Provenance: each value below was estimated by a machine-learned model emulating the named method, and none was calculated or measured. Some random noise has been added.

For the complex formed when the Na_i defect joins the Ga2V complex in diamond cubic Si (remark: all defects neutral), we find the estimated hybrid DFT (HSE06) binding energy of the added interstitial to be 2.03 eV.
The estimated r2SCAN+rVV10 result for the impurity-modified work of separation of NiAl(110) in contact with N-ended Ta₂N(1̄21̄1) across an interface containing 8.8 atoms of B per square nanometre (remark: this method has passed no lab check, and failed one on pairs that react) is 3.6 J/m^2.
The interstitial trapping energy (energy before capture minus energy after, neutral charge states throughout) obtained with estimated hybrid DFT (HSE06) for a single Na interstitial bound to a cluster of three Sb substituted next to a vacancy in Ge is 1.0 eV.
In this work, the binding energy E$_b$ (isolated defects minus complex) for neutral defects for Br on Se's site next to Hf on W's site in 2H-WSe2 (P63/mmc) at the estimated hybrid DFT (HSE06) level is 1.86 eV.
Q: What is the estimated DFT (r2SCAN) relaxed work of adhesion for SnO₂(101) covered first with F at a dose of 6.8e14 cm^-2 and then with Pd(001) (remark: not checked against measurements)? A: 1.49 J/m^2.
For the interfacial work of separation (both surfaces relaxed, impurity retained by the one that binds it more strongly) of a layer of Ni(001) on a substrate of LiF(110) with 8.2e14 atoms/cm² of F sandwiched between them (remark: not checked against measurements), estimated DFT (r2SCAN) yields 0.4 J/m^2.
The predicted bulk-to-interface transfer energy (dopant energy at the best interface site minus that in the semiconductor) for the Fe_i defect at the plane of contact between Ru₂Si and SiGe(110) (remark: an idealized interface), using estimated DFT (r2SCAN), is -1.7 eV.
The short answer is that the estimated hybrid DFT (HSE06) pairwise binding energy for the 1NN complex of the O adatom with P on the W sublattice in ML WSe₂ (remark: all defects neutral) is about 1.2 eV.
The entry for an interstitial Fe atom added to a vacancy with two Be on neighbouring lattice sites in diamond cubic Si records the estimated hybrid DFT (HSE06) capture energy (drop in energy on adding one neutral interstitial to the neutral cluster) as 2.2 eV.
For one B atom in an interstitial position where WGe₂ meets Si(110) (remark: an idealized interface), the estimated DFT (r2SCAN) segregation energy (energy change on moving the dopant from inside the semiconductor to its most stable interface site) is -3.7 eV.
Note on Sb on Si's site next to interstitial Fe in zinc-blende SiGe (F-43m, an ordered alloy): association energy for neutral pair from neutral constituents (positive = bound) with estimated hybrid DFT (HSE06) is -0.09 eV.
The estimated DFT (r2SCAN) value of the bulk-to-interface transfer energy (dopant energy at the best interface site minus that in the semiconductor) for substitutional As at the buried interface of IrO₂-covered Si(111) (remark: an idealized interface) is -0.77 eV.
